Surrogate-model predictions

* CaF2, vacancy-mediated Ta_Ca (V_Ca partner) in the -2 charge state, fluorite-type: estimated HSE06 long-range migration barrier 2.44 eV
* CdTe, mobile interstitial F, q = +1, zinc-blende: ML-estimated HSE06 kinetic barrier to long-range diffusion 1.15 eV
* Al2O3 in R-3c, Zn migration by the interstitial mechanism, corundum, charge 0: surrogate r2SCAN rate-limiting migration barrier 1.46 eV
* YF3, interstitial Ba with charge +2, orthorhombic: ML-predicted r2SCAN migration barrier 1.66 eV
* Y3Al5O12 in Ia-3d, +3 state of the interstitial Ga atom, garnet: surrogate HSE06 migration barrier 0.85 eV
* Ag, vacancy-mediated I_Ag (V_Ag partner), fcc: surrogate r2SCAN long-range migration barrier 0.65 eV
* HfO2 in Pca21, Fe migration by the interstitial mechanism, polar orthorhombic, charge 0: ML-r2SCAN long-range migration barrier 1.43 eV
* zinc-blende AlAs, Ru_int with charge +2: ML-HSE06 long-range migration barrier 1.68 eV
* ZnO, vacancy-mediated Nb_Zn (V_Zn partner) [-1], wurtzite: ML-estimated r2SCAN long-range migration barrier 1.68 eV
* Y2O3 in Ia-3, Ga_O bound to a nearest-neighbour O vacancy in charge state +1, bixbyite: surrogate HSE06 migration barrier 2.2 eV
* Si3N4 in P63/m, Mn interstitial, q = +1, β-phase: estimated r2SCAN migration barrier 0.21 eV
* MgO, Sb(i)^+3, rock-salt: estimated r2SCAN migration enthalpy 2.06 eV
* TaN in P-6m2, Se on N moving with a neighbouring V_N, WC-type: surrogate r2SCAN long-range migration barrier 5.18 eV
* GaN, Zr_i, q = +4, wurtzite: ML-predicted r2SCAN migration barrier 1.74 eV
* MoS2 in P63/mmc, interstitial calcium diffusion, bulk 2H, charge +2: ML-predicted r2SCAN activation energy for migration 1.39 eV
* Ge, Sn on Ge moving with a neighbouring V_Ge with charge +2, diamond-cubic: ML-predicted r2SCAN hopping barrier for long-range diffusion 1.3 eV
* TiO2 in P42/mnm, H in interstitial configuration with charge -1, rutile: surrogate HSE06 rate-limiting migration barrier 0.81 eV
* 3C-SiC, mobile interstitial P [+3]: ML-r2SCAN kinetic barrier to long-range diffusion 2.49 eV
* wurtzite AlN, Cl(N) diffusing via V(N) with charge +3: ML-HSE06 migration barrier 4.61 eV
* CoSi2 in Fm-3m, He migration by the interstitial mechanism, fluorite-type: surrogate r2SCAN long-range migration barrier 0.4 eV
* ZnSe in F-43m, interstitial La diffusion, zinc-blende, charge +3: surrogate r2SCAN kinetic barrier to long-range diffusion 1.31 eV
* InP in F-43m, vanadium migration by the interstitial mechanism, zinc-blende, charge +3: surrogate HSE06 migration barrier 1.46 eV
* bixbyite In2O3, I_O with a neighbouring V_O, q = +3: ML-predicted r2SCAN diffusion barrier 2.23 eV
* ZnS in F-43m, Al_Zn bound to a nearest-neighbour Zn vacancy in charge state -1, zinc-blende: ML-estimated r2SCAN migration barrier 1.63 eV
* WSe2 in P63/mmc, Au migration by the interstitial mechanism, bulk 2H, charge +1: ML-estimated r2SCAN migration enthalpy 0.85 eV
* BeO in P63mc, Ge hopping via vacancies, wurtzite, on Be's site, paired with a vacancy of Be, charge 0: surrogate r2SCAN migration barrier 2.37 eV
* bixbyite Sc2O3, Ca(i), q = +2: ML-estimated r2SCAN migration barrier 1.83 eV
* SrTiO3, Ni on interstitial sites, q = +2, tetragonal: ML-r2SCAN migration barrier 1.99 eV
* Au in Fm-3m, Mo migration by the vacancy mechanism, fcc, on Au's site, paired with a vacancy of Au: surrogate r2SCAN migration barrier 1.04 eV
* SnO in P4/nmm, Hf migration by the interstitial mechanism, tetragonal, charge +1: estimated r2SCAN energy barrier for diffusion (excluding formation) 1.06 eV
* ZrO2 in P21/c, Te migration by the vacancy mechanism, monoclinic, on O's site, paired with a vacancy of O, charge +2: surrogate r2SCAN hopping barrier for long-range diffusion 2.73 eV
* Co in P63/mmc, Na on Co moving with a neighbouring V_Co, hcp: ML-r2SCAN activation energy for migration 1.25 eV